Task: estimate the ML-r2SCAN meta-GGA result for crystalline Mo3AlC4 in contact with HfO2 (remark: a learned potential made the glass).
Answer: unrelaxed work of separation 1.96 J/m²

Task: estimate the ML-r2SCAN meta-GGA result for crystalline YTl on amorphous ZrO2 with 2 O/nm² between them (remark: a learned potential made the glass).
Answer: unrelaxed work of separation 4.00 J/m²

Task: estimate the ML-r2SCAN meta-GGA result for ReTa in contact with Al2O3 (remark: a learned potential made the glass).
Answer: unrelaxed work of separation 2.97 J/m²

Q: What does ML-r2SCAN meta-GGA give for Ni3Zr in contact with ZrO2, with 4.5 interfacial O atoms per nm² (remark: a learned potential made the glass)?
A: The unrelaxed work of separation is 3.76 J/m².